compound, space group, system, method, remark, result
Cd₈GaP₁₅ (cadmium gallium phosphide), "P1, No. 1", (101)-oriented surface, ML-r2SCAN+rVV10, -, valence band maximum below the vacuum level 4.9 eV
intermetallic La₆Co₂Ir, "P3̄1m, No. 162", (101̄0)-oriented surface, ML-r²SCAN, -, electron work function 2.5 eV
intermetallic LaPtCu₂, "R3m, No. 160", -, ML-r²SCAN, -, estimated energy band gap 0.0 eV
intermetallic Nd₂Rh₂Co, "Fdd2, No. 43", -, ML-r²SCAN, -, heat of formation -0.5 eV/atom
Zr₄As₂O₁₃, "C2, No. 5", -, ML-r²SCAN, -, G-modulus 63 GPa
amorphous As48Ga7Ge6Se39, -, -, ML-r2SCAN with HSE06's shift, a learned potential made the glass; this method failed a lab check, estimated E_Tauc 1.2 eV
Np₆U₄TeO₂₄, "P1, No. 1", -, ML-r²SCAN, -, high-frequency relative permittivity 6.3
Ge₃Au₄Se₃S₂Cl₁₀, "I2₁2₁2₁, No. 24", at a temperature of 300 K, ML-r2SCAN+rVV10, -, isotopically pure lattice thermal conductivity 0.4 W/m-K
Ga₀.₀₆₂₅Al₀.₉₃₇₅P/Mg₀.₉₃₇₅Hg₀.₀₆₂₅S heterojunction (substrate: Zn₀.₄₃₇₅Mg₀.₅₆₂₅S(110)), -, -, ML-HSE06 + spin-orbit coupling, this method failed a lab check, conduction band lineup (Hg₀.₀₆₂₅Mg₀.₉₃₇₅S measured from Al₀.₉₃₇₅Ga₀.₀₆₂₅P) 0.2 eV
SrSb2C2F18, C2/c, -, ML-r2SCAN+rVV10, -, heat of formation -2.5 eV/atom
BiIn₀.₅Sc₀.₅O₃/LaIn₀.₅Al₀.₅O₃ heterojunction (substrate: KTaO₃(001)), -, -, an ML model of a dielectric-dependent hybrid + spin-orbit coupling, this method failed a lab check, conduction band lineup (LaAl₀.₅In₀.₅O₃ measured from BiSc₀.₅In₀.₅O₃) 1.7 eV
Rb₂Al₂Sb₃ (rubidium aluminum antimonide), "P3, No. 143", -, ML-HSE06, -, estimated energy band gap 0.4 eV
2L-Ca(OH)₂(H₂O), -, -, ML-r2SCAN+rVV10, this method failed a lab check, reversible work of separation per unit interface area 0.58 J m-2
melt-quenched amorphous In₂O₃/CaO-doped SnO₂ (9.9 mol% In₂O₃ and 7.7 mol% CaO), -, -, ML-r2SCAN+rVV10, a learned potential made the glass, energy of formation -1.8 eV/atom
2L-LaTe₂, -, -, ML-r2SCAN+rVV10, this method failed a lab check, reversible work of separation per unit interface area 0.36 J m-2
In2Ta3S6, R32, -, ML-HSE06, -, estimated energy band gap 0.0 eV
Al₄SnS₇ (aluminum tin sulfide), "Pc, No. 7", -, ML-HSE06, -, estimated energy band gap 3.8 eV
SrCu₆As₄ (strontium copper arsenide), "P6̄m2, No. 187", -, ML-r²SCAN, -, compression modulus 96 GPa
intermetallic La₂NbGa₃, "C2, No. 5", -, ML-r²SCAN, -, plasma frequency ωp 2.0 eV
TaRh₃–β-Ga₂O₃(001) interface, -, -, ML-r2SCAN with HSE06 band edges, this method failed a lab check, n-type barrier height 0.5 eV
P4/nmm HfSiS(001) on Pm-3m CsCl(110), -, -, ML-r2SCAN+rVV10, this method failed a lab check, work of separation (WoS) 0.3 J m-2
Cs₂KPO₄, "Imm2, No. 44", -, ML-r²SCAN, -, hole eff. mass 7 m_e
In₀.₁₈₇₅Al₀.₇₅Ga₀.₀₆₂₅Sb/Zn₀.₁₂₅Mg₀.₈₇₅S₀.₃₁₂₅Se₀.₆₈₇₅ heterojunction (substrate: SbP(110)), -, -, ML-HSE06 + spin-orbit coupling, this method failed a lab check, conduction band lineup (Zn₀.₁₂₅Mg₀.₈₇₅S₀.₃₁₂₅Se₀.₆₈₇₅ measured from In₀.₁₈₇₅Al₀.₇₅Ga₀.₀₆₂₅Sb) 0.1 eV
intermetallic Fe₂TaAlHo₂, "P6₃/mmc, No. 194", -, ML-r²SCAN, -, electrical resistivity at 300 K 90 μΩ cm
YSc2AgC, P4/mmm, (110) surface, ML-r²SCAN, -, electron work function 2.8 eV
LaRh₂(111) (Fd3̄m)/Ba₃SiO₅(112) (I4/mcm) stack, -, -, ML-r2SCAN+rVV10 with HSE06 band edges, this method failed a lab check, n-type barrier height 1.5 eV
Zn₄Ti₃Ge₃O₁₆, "P1, No. 1", -, ML-r²SCAN, -, high-frequency relative permittivity 4.5
Ca₃Mn₃As₂PF₃, "P2/c, No. 13", -, ML-r²SCAN, without LO-TO splitting, highest optical phonon frequency at Γ 361 1/cm
Mg7ZrCuGe2Pt7, Pm, (110) surface, ML-r²SCAN, -, r2SCAN-calculated adsorption energy E_ads for OH -1.5 eV
LiSm₄Ge₃AsSeS₁₃, "P1̄, No. 2", -, ML-r2SCAN+rVV10, without LO-TO splitting, highest optical phonon frequency at Γ 438 1/cm
"melt-quenched amorphous TeO₂-Ta₂O₅-TiO₂-Bi₂O₃ (32.1 mol% TiO₂, 19.2 mol% Ta₂O₅ and 9 mol% Bi₂O₃, balance TeO₂)", -, -, ML-r2SCAN+rVV10, a learned potential made the glass, mass per unit volume 6.3 g/cm³
HgRhS₄ (mercury rhodium sulfide), "P2₁/c, No. 14", -, ML-r²SCAN, -, G-modulus 34 GPa